Rough figures, taken from calculations and perturbed at random.

The approximate r2SCAN functional places the energy to transfer the dopant from the Si0.5Ge0.5 interior to the interface for interstitial F at the Si0.5Ge0.5/Si(110) interface (0.6×10¹⁴ atoms/cm²) (remark: the alloy is an ordered stand-in) at about 0.1 eV.
When a V_O center in wurtzite BeO is treated with approximate HSE06, the metastable charge-state transition level (0/-) under the CBM is 1.00 eV.
Result for Te_Si–Ga_Si in Si, approximate HSE06 level, charge-state transition level (+/0) under the CBM: about 0.31 eV.
According to approximate r2SCAN, the metastable charge-state transition level (4+/3+) referenced to the VBM for N_i–Si_Hf in monoclinic HfO2 equals -0.73 eV.
Going by approximate r2SCAN, the minimum energy found with respect to the nearest pair for charge -2 and defect–defect distance 4.54 Å for Ti_Hf–Ba_Hf in monoclinic HfO2 (P2_1/c) should be 0.72 eV.
As for a substitutional Mg impurity (Ge or Si site) at the Ge-on-Si(110) interface (0.8×10¹⁴ atoms/cm²), the solute segregation energy ΔE_seg referenced to a bulk-like site in Si with approximate r2SCAN comes out at -1.0 eV.
In this work, the pairing energy (neutral defects, energy released on pairing) for V_Hf–Si_Hf in HfSiO4 (I4_1/amd) at the approximate HSE06 level is 1.76 eV.
The highest transition-state energy among solute hops that approximate r2SCAN assigns to diffusion of carbon-site sulfur via carbon vacancies in diamond-cubic C (neutral) (remark: The program warned of excitonic_instability at the lowest form or on the highest hop, so an electronic state may not be the lowest) is about 8.02 eV.
For In0.5625Ga0.4375P/GaAs on GaAs(001), the approximate HSE06 + SOC conduction band step from In0.5625Ga0.4375P to GaAs is -0.16 eV.
